According to ML-DFT (PBEsol), orthorhombic lanthanum orthoborate in #62 has a shear modulus of 50 GPa. According to ML-r2SCAN+rVV10 with HSE06 band edges, a S_Bi center in monoclinic Bi₁₄ZnS₂₂ in #12 (at the chemical potential limit most favorable to the defect) (remark: further charges may be stable) has a formation energy with Fermi level in mid gap of 1.05 eV. At the ML-r2SCAN meta-GGA level, TaNbIrPt in Pmmm shows a formation energy of -0.67 eV per atom. According to ML-r2SCAN meta-GGA, an isolated Sb impurity in cubic iridium in #225 has a heat of solution from its element of 1.31 eV.